Estimates for ideal, clean interfaces

| Crystal | Method | Remark | Ideal work of separation [J/m2] |
|---|---|---|---|
| film of LaN(100) [Fm-3m] on PbClF(001) [P4/nmm] | ML-predicted r2SCAN+rVV10 | - | 0.4 |
| R-3m CdCl2(0001) on Fm-3m BaF2(111) | ML-predicted r2SCAN+rVV10 | - | 0.2 |
| film of TaB2(10-11) [P6/mmm] on TmMg(110) [Pm-3m] | ML-predicted r2SCAN+rVV10 | - | 3 |
| film of NdZn(110) [Pm-3m] on BaZrO3(110) [Pm-3m] | ML-predicted r2SCAN+rVV10 | this method failed a lab check: work of separation | 1.4 |
| film of K2S(110) [Fm-3m] on YPtSb(110) [F-43m] | ML-predicted r2SCAN+rVV10 | - | 0.7 |
| Pm-3m ScPd3(110) on Pnma LaCrO3(001) | ML-predicted r2SCAN+rVV10 | this method failed a lab check: work of separation | 2.2 |
| Ba(110) on a Ta-terminated TaN(10−11) (tungsten carbide structure) substrate | ML-predicted r2SCAN+rVV10 | this method has passed no lab check, and failed one on pairs that react | 2 |
| film of CoSi2(111) [Fm-3m] on YOF(0001) [R-3m] | ML-predicted r2SCAN+rVV10 | this method failed a lab check: work of separation | 0.6 |
| film of Sn(101) [I4_1/amd] on V3Ge(111) [Pm-3n] | ML-predicted r2SCAN+rVV10 | - | 3 |
| film of ZrW2(110) [Fd-3m] on SiGe(110) [F-43m] | ML-predicted r2SCAN+rVV10 | this method failed a lab check: work of separation | 4.4 |
| Ga(010) on Si-ended Mo5Si3(110) (W5Si3 structure) | ML-predicted r2SCAN+rVV10 | this method has passed no lab check, and failed one on pairs that react | 2 |
| film of Ho(0001) [P6_3/mmc] on PdSb2(111) [Pa-3] | ML-predicted r2SCAN+rVV10 | - | 3.3 |
| film of ZrTe(10-10) [P-6m2] on InGa3N4(010) [Cm] [wurtzite (11-20)] | ML-predicted r2SCAN+rVV10 | this method failed a lab check: work of separation | 0.9 |
| CoAl(110) on an Y2SiO5(001) (X2 oxyorthosilicate type) substrate | ML-predicted r2SCAN+rVV10 | this method failed a lab check: a work of adhesion's change between two substrates | 1.1 |
| Pm-3m TmIn3(111) on Fm-3m Ni(111) | ML-predicted r2SCAN+rVV10 | - | 3.1 |
| Ag(111) on a ScPO4(100) (zircon type) substrate | ML-predicted r2SCAN+rVV10 | this method failed a lab check: a work of adhesion's change between two substrates | 0.6 |
| film of Ni(111) [Fm-3m] on Hf3Al3C5(0001) [P6_3/mmc] | ML-predicted r2SCAN+rVV10 | - | 4 |
| film of InGaN2(010) [Pmc2_1] [wurtzite (10-10)] on SnO(001) [P4/nmm] | ML-predicted r2SCAN+rVV10 | - | 1 |
| film of SrPd5(10-10) [P6/mmm] on NiGe(011) [Pnma] | ML-predicted r2SCAN+rVV10 | - | 3.6 |
| P4/nmm NdSF(001) on P21/m ZrSe3(001) | ML-predicted r2SCAN+rVV10 | - | 0.3 |
| film of Pb2O3(100) [P2_1/c] on SrSnO3(001) [Pnma] | ML-predicted r2SCAN+rVV10 | - | 1 |
| P63/mmc Ru(0001) on Fm-3m Co2FeAl(100) | ML-predicted r2SCAN+rVV10 | - | 4.7 |
| Fm-3m TaC(100) on Cmcm Nb2B3(010) | ML-predicted r2SCAN+rVV10 | - | 5.4 |
| Pmc21 InGaN2(010) [wurtzite (10-10)] on Fdd2 Ba3P4(110) | ML-predicted r2SCAN+rVV10 | - | 1.4 |
| film of Hf(10-11) [P6_3/mmc] on NbIr(110) [P4/mmm] | ML-predicted r2SCAN+rVV10 | - | 5 |
| film of YAg(111) [Pm-3m] on Mo2N(001) [I4_1/amd] | ML-predicted r2SCAN+rVV10 | - | 2.8 |
| film of SrRuO3(010) [Pnma] on PtSn(10-10) [P6_3/mmc] | ML-predicted r2SCAN+rVV10 | - | 1.5 |
| film of Cu3VSe4(100) [P-43m] on VFeSb(100) [F-43m] | ML-predicted r2SCAN+rVV10 | - | 1.9 |
| film of YGe(111) [Cmcm] on Ru(10-10) [P6_3/mmc] | ML-predicted r2SCAN+rVV10 | - | 3.5 |
| Cu(001) on a Mo2C(101) (ζ-Fe2N type) substrate | ML-predicted r2SCAN+rVV10 | this method has passed no lab check, and failed one on pairs that react | 3.2 |
| NiAl(110) on an YF3(111) (β-YF3 type) substrate | ML-predicted r2SCAN+rVV10 | this method failed a lab check: a work of adhesion's change between two substrates | 0.7 |
| film of ThRh3(100) [Pm-3m] on ZrAl3(001) [I4/mmm] | ML-predicted r2SCAN+rVV10 | - | 6.7 |